# Properties predicted by machine learning for known or invented materials (not calculations)

According to ML-r2SCAN+rVV10 with HSE06 band edges, orthorhombic RuAs2(001) contacted by hexagonal NbSe2(0001) (remark: this method failed a lab check) has a Schottky barrier Φn of 0.50 eV. According to ML-r2SCAN+rVV10 with HSE06 band edges, monoclinic ZnV2O6(001) contacted by cubic VN(100) (remark: this method failed a lab check) has a Schottky barrier Φn of 0.51 eV. According to ML-r2SCAN+rVV10 with HSE06 band edges, cubic Cu3NbS4(110) contacted by tetragonal WSi2(001) (remark: this method failed a lab check) has a Schottky barrier Φn of 1.10 eV. At the ML-r2SCAN+rVV10 with HSE06 band edges level, cubic PbS(100) contacted by tetragonal Sn(100) (remark: this method failed a lab check) shows a Schottky barrier Φn of -0.11 eV. According to ML-r2SCAN+rVV10 with HSE06 band edges, hexagonal YSF(0001) contacted by hexagonal Nb2GaC(0001) (remark: this method failed a lab check) has a Schottky barrier Φn of 0.69 eV. At the ML-r2SCAN+rVV10 with HSE06 band edges level, rhombohedral SmSI(0001) contacted by orthorhombic NiSi(111) (remark: this method failed a lab check; 4f levels left out) shows a Schottky barrier Φn of 0.58 eV. According to ML-r2SCAN+rVV10 with HSE06 band edges, rhombohedral Bi2Te2Se(0001) contacted by rhombohedral PtTe(0001) (remark: this method failed a lab check) has a Schottky barrier Φn of -0.43 eV. At the ML-r2SCAN+rVV10 with HSE06 band edges level, monoclinic LuNbO4(010) contacted by monoclinic NbTe2(10-1) (remark: this method failed a lab check) shows a Schottky barrier Φn of 1.52 eV.